Estimated by a model fitted to DFT

- Ti6O (0001) [P-31c]/CuSe2 (101) [Pnnm]: estimated r2SCAN+rVV10 work per unit area to separate the interface into two free surfaces 4.36 J/m²
- P63/mmc Dy(0001) on Fm-3m PtIn2(110): estimated r2SCAN+rVV10 work per unit area to separate the interface into two free surfaces 2.65 J/m²
- Sr2Nb5O9 (001) [P4/mmm]/NbRu (110) [P4/mmm]: estimated r2SCAN+rVV10 work per unit area to separate the interface into two free surfaces 2.58 J/m²
- NbSb2 (20-1) [C2/m]/LuRh2 (100) [Fd-3m]: estimated r2SCAN+rVV10 work per unit area to separate the interface into two free surfaces 2.67 J/m²
- Fm-3m HoTe(100) on Fm-3m YN(100): estimated r2SCAN+rVV10 (remark: this method failed a lab check: work of separation) work per unit area to separate the interface into two free surfaces 0.78 J/m²
- RuAl (110) [Pm-3m]/Cu2GeS3 (010) [Cc]: estimated r2SCAN+rVV10 (remark: this method failed a lab check: work of separation) work per unit area to separate the interface into two free surfaces 2.54 J/m²
- P21 HfZrO4(102) [ferroelectric hafnia (210)] on Pnma NaMgF3(010): estimated r2SCAN+rVV10 work per unit area to separate the interface into two free surfaces 1.35 J/m²
- HgI2 (001) [P4_2/nmc]/BaZrO3 (110) [Pm-3m]: estimated r2SCAN+rVV10 work per unit area to separate the interface into two free surfaces 0.34 J/m²
- CaP (10-10) [P-62m]/LaFeO3 (100) [Pnma]: estimated r2SCAN+rVV10 work per unit area to separate the interface into two free surfaces 1.48 J/m²
- Nb3Sn (111) [Pm-3n]/Sc2C (0001) [P-3m1]: estimated r2SCAN+rVV10 work per unit area to separate the interface into two free surfaces 2.56 J/m²
- Ti (10-10) [P6_3/mmc]/KHgF3 (100) [Pm-3m]: estimated r2SCAN+rVV10 (remark: this method failed a lab check: work of separation) work per unit area to separate the interface into two free surfaces 5.13 J/m²
- HgPo (100) [Fm-3m]/SrGa4 (103) [I4/mmm]: estimated r2SCAN+rVV10 work per unit area to separate the interface into two free surfaces 1.07 J/m²
- Pb (111) [Fm-3m]/ThIr5 (0001) [P6/mmm]: estimated r2SCAN+rVV10 work per unit area to separate the interface into two free surfaces 3.05 J/m²
- La(111) on LaGaO3(100) (orthorhombic perovskite structure): estimated r2SCAN+rVV10 (remark: this method failed a lab check: a work of adhesion's change between two substrates) reversible work per unit area to separate the interface into two free surfaces 2.45 J/m²
- Pmmn Cu3Sn(001) on Im-3m Fe(100): estimated r2SCAN+rVV10 work per unit area to separate the interface into two free surfaces 2.9 J/m²
- K2S (111) [Fm-3m]/BeSe (110) [F-43m]: estimated r2SCAN+rVV10 work per unit area to separate the interface into two free surfaces 0.24 J/m²
- Mn3Ga (001) [I4/mmm]/YH2 (110) [Fm-3m]: estimated r2SCAN+rVV10 work per unit area to separate the interface into two free surfaces 1.99 J/m²
- RbAu (110) [Pm-3m]/Ba5Nb4O15 (0001) [P-3m1]: estimated r2SCAN+rVV10 work per unit area to separate the interface into two free surfaces 0.64 J/m²
- LaH2 (110) [Fm-3m]/CaSnO3 (10-14) [R-3]: estimated r2SCAN+rVV10 (remark: this method failed a lab check: work of separation) work per unit area to separate the interface into two free surfaces 2.1 J/m²
- CoSi2 (110) [Fm-3m]/YbIn (111) [Pm-3m]: estimated r2SCAN+rVV10 work per unit area to separate the interface into two free surfaces 2.53 J/m²
- Cd (10-11) [P6_3/mmc]/TaAs (001) [I4_1md]: estimated r2SCAN+rVV10 work per unit area to separate the interface into two free surfaces 2.62 J/m²
- MnAl (001) [P4/mmm]/Ni3P (110) [I-4]: estimated r2SCAN+rVV10 work per unit area to separate the interface into two free surfaces 3.38 J/m²
- Pm-3m LaB6(111) on 4H SiC(0001)B: estimated r2SCAN+rVV10 (remark: this method failed a lab check: work of separation) work per unit area to separate the interface into two free surfaces 3.06 J/m²
- P213 RhSi(100) on Fd-3m LuRh2(100): estimated r2SCAN+rVV10 work per unit area to separate the interface into two free surfaces 3.39 J/m²
- InP (100) [F-43m]/SrCl2 (111) [Fm-3m]: estimated r2SCAN+rVV10 work per unit area to separate the interface into two free surfaces 0.32 J/m²
- film of Ba (110) on C54-type TiSi2 (010): estimated r2SCAN+rVV10 (remark: this method has passed no lab check, and failed one on pairs that react) reversible work per unit area to separate the interface into two free surfaces 1.99 J/m²
- Fe (111) [Im-3m]/MnAl (001) [P4/mmm]: estimated r2SCAN+rVV10 work per unit area to separate the interface into two free surfaces 4.53 J/m²
- Mn3Ga (001) [I4/mmm]/NaInS2 (10-14) [R-3m]: estimated r2SCAN+rVV10 (remark: this method failed a lab check: work of separation) work per unit area to separate the interface into two free surfaces 1.85 J/m²
- film of Ti (0001) on rutile-type TiO2 (100): estimated r2SCAN+rVV10 (remark: this method failed a lab check: a work of adhesion's change between two substrates) reversible work per unit area to separate the interface into two free surfaces 3.29 J/m²
- Ru5Si3 (110) [Pbam]/LaSeF (0001) [P6_3/mmc]: estimated r2SCAN+rVV10 (remark: this method failed a lab check: work of separation) work per unit area to separate the interface into two free surfaces 0.98 J/m²
- SrCN2 (11-20) [R-3m]/BeF2 (10-10) [P3_121]: estimated r2SCAN+rVV10 work per unit area to separate the interface into two free surfaces 0.91 J/m²
- AcH2 (111) [Fm-3m]/Al2O3 (0001) [R-3c]: estimated r2SCAN+rVV10 (remark: this method failed a lab check: work of separation) work per unit area to separate the interface into two free surfaces 1.51 J/m²